Machine-learning estimates, not calculations

wurtzite GaN [P63mc], As on N's site next to Ti on Ga's site | estimated HSE06 (remark: shallow levels aren't counted) | (1+/0) CTL above the VBM: 2.75 eV
zinc-blende gallium(III) arsenide, nearest-neighbor Mn_Ga–V_Ga pair | ML-predicted HSE06 (remark: shallow levels aren't counted) | (1+/0) CTL above the VBM: 0.09 eV
4H-silicon carbide [P63mc], nearest-neighbor Fe_i–H_i pair | ML-estimated HSE06 (remark: shallow levels aren't counted) | (0/1-) CTL above the VBM: 2.97 eV
bixbyite yttria, nearest-neighbor Li_Y–O_i pair | ML-predicted HSE06 (remark: shallow levels aren't counted) | (1-/2-) CTL above the VBM: 1.81 eV
α-quartz silicon dioxide [P3221], nearest-neighbor Cu_i–Na_i pair | estimated HSE06 (remark: shallow levels aren't counted) | (2+/0) CTL above the VBM: 4.46 eV
2H-aluminum nitride, native nitrogen interstitial complexed with the vanadium interstitial | ML-estimated HSE06 (remark: shallow levels aren't counted) | (1-/2-) CTL above the VBM: 4.89 eV
o-hafnia [Pca21], nearest-neighbor Mg_Hf–W_Hf pair | surrogate HSE06 (remark: shallow levels aren't counted) | (3+/2+) CTL above the VBM: 0.41 eV
zircon-type hafnium orthosilicate, nearest-neighbor B_Hf–Be_Hf pair | ML-HSE06 (remark: shallow levels aren't counted) | (3-/4-) CTL above the VBM: 6.95 eV